These calculated values have been blurred a little, so none is exact.

The entry for a defect pair of a substitutional Ga impurity at the Ti site and a substitutional Ga impurity at the Ti site in rutile (TiO₂) (remark: sensitive to the host's soft mode; Ga_Ti–Ga_Ti can rearrange into a lower defect) records the approximate r²SCAN binding energy (isolated defects minus complex) for Ga_Ti′ + Ga_Ti′ -> (Ga_Ti-Ga_Ti)′′ as about 0.01 eV.
Our approximate HSE estimate of the binding energy (isolated defects minus complex) for E_F at midgap for a defect pair of a substitutional Fe impurity at the Ga site and a substitutional S impurity at the N site in hexagonal GaN is about 0.3 eV.
Checked the approximate HSE binding energy (isolated defects minus complex) for E_F at the CBM for a defect pair of a substitutional Si impurity at the As site and a substitutional Sn impurity at the Ga site in ZB GaAs and got about 0.83 eV.
For a system consisting of Zr on Si's site next to a vacancy of Si in alpha-quartz SiO2 (P3221) (remark: Zr_Si–v_Si(-4) can rearrange into a lower defect; Zr_Si–v_Si(-4) has rearranged away from the named sites; Zr_Si–v_Si(-4) may not be converged; Zr_Si–v_Si can rearrange into a lower defect; v_Si(-4) may not be converged), the approximate HSE binding energy (isolated defects minus complex) for Zr_Si× + V_Si′′′′ -> (Zr_Si-V_Si)′′′′ is about 1.6 eV.
Density functional theory with approximate PBE0 puts the binding energy (isolated defects minus complex) for Ca_Hf× + Sc_Hf× -> (Ca_Hf-Sc_Hf)× for a defect pair of a substitutional Ca impurity at the Hf site and a substitutional Sc impurity at the Hf site in m-HfO₂ (remark: the host may rearrange around Ca_Hf–Sc_Hf(0); the host may rearrange around Ca_Hf(0)) at 0.62 eV.
[approximate r²SCAN] The binding energy (isolated defects minus complex) for W_In••• + V_Ga′′′ -> (W_In-V_Ga)× for a defect pair of a substitutional W impurity at the In site and a Ga vacancy in ZnGaInO₄ (P2/m, ordered arrangement of the alloy atoms) (remark: W_In–v_Ga(0) can rearrange into a lower defect; W_In–v_Ga can rearrange into a lower defect; W_In(+3) may not be converged; v_Ga can rearrange into a lower defect) is 3.1 eV.
For S on O's site next to Y on Hf's site in monoclinic HfO2 (P21/c) (remark: a level of S_O–Y_Hf may be missing), the approximate HSE binding energy (isolated defects minus complex) for S_O•••• + Y_Hf′ -> (S_O-Y_Hf)••• is about 0.5 eV.
